A fitted model's guesses for materials that may not exist

Calculations on Zr2Nb6WSn (P4/mmm, #123) with ML-r2SCAN meta-GGA yield a heat of formation of -0.05 eV/atom.
With ML-r2SCAN meta-GGA, we obtain for SrCd2Ti2O7 (I4/mmm) a me* of 0.73 m_0.
Calculations on amorphous Si0.83Mg0.17Ox with an ML model of a learned potential yield a density ρ of 2.27 g cm⁻³.
Calculations on a (0001)-oriented surface of Ba2CoLa6O12 (R-3, #148) (from the bulk band edges) with ML-HSE06 hybrid DFT yield an ionization potential (IP) of 3.93 eV.
With ML-r2SCAN meta-GGA, we obtain for Sr2Ag12In5 (R-3m, #166) a heat of formation of -0.17 eV/atom.
With ML-r2SCAN meta-GGA, we obtain for Fe4C13O12S4 (P-1) a me* of 14.5 m_0.
With ML-r²SCAN+U, we obtain for CaLa4Mo2O12 (P-1, #2) a bulk modulus B of 121 GPa.
With ML-r2SCAN meta-GGA, we obtain for Li4Al9Se9 (P-1, #2) a me* of 0.70 m_0.
With ML-HSE06 hybrid DFT, we obtain for Ag8Zn4MnSc3F28 (Pm, #6) an estimated band gap Eg of 2.88 eV.
With ML-r2SCAN meta-GGA, we obtain for NbAg2 (P6/mmm) a plasma frequency of 5.35 eV.
Calculations on LaAuGa2 (Cmcm, #63) with ML-r2SCAN meta-GGA yield a heat of formation of -0.75 eV/atom.
Calculations on Sb2O3 (100) with a CuZn (110) overlayer with ML-r²SCAN+rVV10 with HSE06 band edges yield a φBn of 1.25 eV.
Calculations on Zn on Sr's site in SrAu2O4 (I41/a) with ML-HSE06 hybrid DFT (remark: further charges may be stable) yield an acceptor ionization energy (0/1−) of 2.90 eV.
Calculations on a (2-1-13)-oriented surface of TiAl2Si (R-3, #148) with ML-r2SCAN meta-GGA yield an electron work function of 4.23 eV.
With ML-r²SCAN+rVV10, we obtain for a (10-14)-oriented surface of CrMo2Se2S4 (R3m, #160) a surface energy of 1.20 J/m2.
With ML-r²SCAN with hybrid band edges, we obtain for amorphous Mg0.8Y0.2O1.1 on Si (remark: a learned potential made the glass; this method failed a lab check) a conduction band offset Ec(Mg0.8Y0.2O1.1) − Ec(Si) of 1.49 eV.